* tetragonal SnPt5Cu2 (I4/mmm): ML-r²SCAN ω_p 3.87 eV
* cubic Cd2NaZnF6 (Fm-3m): ML-r²SCAN ω_p 3.18 eV
* cubic YHfAlInNi (F-43m): ML-r²SCAN ω_p 3.03 eV
* orthorhombic Ta24Al3Sn3SbAs (Pmma): ML-r²SCAN ω_p 2.75 eV
* trigonal Sc7Mn2Nb5C14 (P-3m1): ML-r²SCAN ω_p 2.39 eV
* orthorhombic FePt6Zn5 (Cmmm): ML-r²SCAN ω_p 4.90 eV
* ScNb2Pd (F-43m): ML-r²SCAN Drude plasma frequency calculated with r2SCAN 4.62 eV
* tetragonal CaCu9Ga4 (I4/mcm): ML-r²SCAN ω_p 4.56 eV
* hexagonal Ca15Y2Mg15 (P-6m2): ML-r²SCAN ω_p 2.79 eV
* monoclinic CrAsF (Pc): ML-r²SCAN+rVV10, from the Fermi surface ⟨ħω_p⟩ 1.72 eV
* PrMg2Cu9 (P63/mmc): ML-r²SCAN ω_p 3.99 eV
* trigonal Sr3Cr7MoPt2 (P31m): ML-r²SCAN ω_p 1.96 eV
* orthorhombic La2Sc3Sb2As5P3 (Pnma): ML-r²SCAN ω_p 2.70 eV
* tetragonal Dy2PdCu3Si4 (P-4m2): ML-r²SCAN Drude plasma frequency calculated with r2SCAN 4.97 eV
* monoclinic Ba2Mg2Cu2Ni3 (Pc): ML-r²SCAN ω_p 2.69 eV
* trigonal CaMg5Ga5 (P-3c1): ML-r²SCAN ω_p 4.92 eV
* triclinic Ca16Mn8In15Pt5 (P-1): ML-r²SCAN ω_p 1.92 eV
* OsMn2Pd9 (P4/mmm): ML-r²SCAN ω_p 3.68 eV
* NaSr2C6S2 (P-421m): ML-r²SCAN ω_p 2.97 eV
* Ge2PdPt3 (Pmm2): ML-r²SCAN ω_p 5.14 eV
* orthorhombic Y2Hf5Sc5Ni4 (Pmc2_1): ML-r²SCAN ω_p 1.67 eV
* rhombohedral Hf3Zn3Al (R-3m): ML-r²SCAN Drude plasma frequency calculated with r2SCAN 3.09 eV
* SrTh2Zr6N9 (R-3m): ML-r²SCAN ω_p 5.28 eV
* tetragonal Sc12Si3As9Au4 (I4/mmm): ML-r²SCAN ω_p 2.65 eV